# Learned estimates of DFT results for known or invented materials

With ML-r²SCAN+rVV10 with HSE06 band edges, we obtain for a Ru(0001) contact to 1L-MoSSe (Se side down) (remark: this method failed a lab check) an electron barrier of 0.93 eV.
Calculations on amorphous Ti47Nb42Si11 oxide with ML-r²SCAN+rVV10 (remark: a learned potential made the glass) yield a Young's modulus of 87 GPa.
With ML-r²SCAN+rVV10 with HSE06 band edges, we obtain for the tetragonal SnO(001)/rhombohedral NaHF2(01-12) heterojunction a valence offset (film less substrate) of 5.63 eV.
With ML-r²SCAN, quasi-harmonic to first order, we obtain for Ti2CP (space group R-3m) a mean linear thermal expansion at 300 K by r2SCAN of 7.6 10⁻⁶/K.
With ML-r²SCAN+rVV10, we obtain for Ti6H12MnCl8O4 (space group P-1) (remark: without LO-TO splitting) a highest zone-center phonon of 3119 cm⁻¹.
With ML-DFT (r2SCAN), we obtain for the (110) face of PtMgO (space group F-43m) a work function of 4.13 eV.
Calculations on ScRe2C2 (space group P-3m1) with ML-DFT (r2SCAN) yield a phonon-limited resistivity at 300 K of 41.4 μΩ cm.
With ML-DFT (r2SCAN), we obtain for Gd2ZnO4 (space group C2/m) a hole mass of 2.65 m_e.
With ML-r²SCAN+rVV10, we obtain for the (110) face of La3VO (space group Pm-3m) a work function of 2.69 eV.
Calculations on W3Be in contact with a-ZrO2 with ML-DFT (r2SCAN) (remark: a learned potential made the glass) yield a unrelaxed work of separation of 3.18 J/m².
With ML-DFT (r2SCAN), we obtain for ReTi on amorphous Al2O3 (remark: a learned potential made the glass; this method failed a lab check) an effective work function of 3.80 eV.
Calculations on MgCr4NiS8 (space group Pa-3) with ML-DFT (r2SCAN) yield a predicted band gap of 0.68 eV.
With ML-DFT (r2SCAN), we obtain for cobalt-hafnium-tantalum metallic glass (55 at.% Co, 28 at.% Hf and 17 at.% Ta) (remark: a learned potential made the glass) a density of 12.80 g/cm³.
Calculations on Mg_Zr in ZrO2 (space group Pca21) with an ML model of the study of a defect (r²SCAN, against HSE06's band edges) (remark: further charges may be stable) yield a defect's formation energy in mid-gap, under the growth that favours it of 0.18 eV.
With ML-r²SCAN with HSE06 band edges, we obtain for F_S in Sc2(SeS3)2(SeS4) (space group P21/c) (remark: further charges may be stable) a transition level above valence band (+1/0) of 0.69 eV.
Calculations on the (001) face of CsBaMgAl2Br11 (space group Pnma) (from the bulk band edges) with ML-r²SCAN+rVV10 yield an ionization energy of 7.21 eV.